## Y2MgF8 in C2/m, no. 12
ML-r²SCAN shifted to the HSE06 gap results
birefringence Δn at long wavelengths: 0.0260